Estimates for ideal, clean interfaces

tetragonal zirconia-structured HfO₂(101)–K(110) interface; estimated r2SCAN+rVV10 (remark: this method failed a lab check: a work of adhesion's change between two substrates); work of separation 0.7 J/m²
film of R-3c LaAlO₃(0001) on Pnma BaI₂(001); estimated r2SCAN+rVV10; work of separation 0.9 J/m²
film of Pnnm CuSe₂(001) on I4/mcm Co₂B(101); estimated r2SCAN+rVV10; work of separation 2.5 J/m²
film of P6₃/mmc Mg(10-10) on P-3m1 TiTe₂(0001); estimated r2SCAN+rVV10; work of separation 0.8 J/m²
film of P-4m2 AlGaAs₂(100) [zincblende (110)] on P6₃mc ZnO(11-20); estimated r2SCAN+rVV10; work of separation 1.3 J/m²
Fm-3m AgCl(100) on P3121 BaZnO2(01-12); estimated r2SCAN+rVV10; work of separation 0.9 J/m²
film of Fm-3m Ag(111) on P6₃/m LaBr₃(10-10); estimated r2SCAN+rVV10 (remark: this method failed a lab check: work of separation); work of separation 0.4 J/m²
film of Fm-3m Rh(111) on R-3m BaSiF₆(11-20); estimated r2SCAN+rVV10 (remark: this method failed a lab check: work of separation); work of separation 0.4 J/m²
film of Cmmm BiTi₈O₇(010) on Im-3m Mo(100); estimated r2SCAN+rVV10; work of separation 3.8 J/m²
film of Fm-3m HgF₂(110) on Pmmm KAuO₂(010); estimated r2SCAN+rVV10; work of separation 0.7 J/m²
film of R-3m CsICl₂(10-11) on P6₂22 CrSi₂(10-10); estimated r2SCAN+rVV10; work of separation 2 J/m²
film of Fm-3m Co(110) on Fddd TiGe₂(010); estimated r2SCAN+rVV10; work of separation 3.6 J/m²
film of Fm-3m Cu(111) on F-43m ScAuSn(100); estimated r2SCAN+rVV10 (remark: this method failed a lab check: work of separation); work of separation 2.2 J/m²
film of R-3m Sr₃V₂O₈(01-12) on Pnma LaCrO₃(001); estimated r2SCAN+rVV10; work of separation 1.6 J/m²
film of P6₃/mmc Re(0001) on Fd-3m HfW₂(111); estimated r2SCAN+rVV10; work of separation 5.7 J/m²
film of I-42m V₃S(110) on F-43m ScPtSb(110); estimated r2SCAN+rVV10 (remark: this method failed a lab check: work of separation); work of separation 2.3 J/m²